Predictions of a model fitted to DFT for real and hypothetical materials:

Task: estimate the ML-r2SCAN+rVV10 result for a neutral missing W atom (VW) in WTe2 (P2_1/m) (W-rich chemical potentials).
Answer: net magnetic moment change Δμ 0.00 μB

Q: What does ML-r2SCAN give for a neutral missing Se atom (VSe) in Ag4SnSi2Se7 (P1) (Se-rich chemical potentials)?
A: The net magnetic moment change Δμ is 0.00 μB.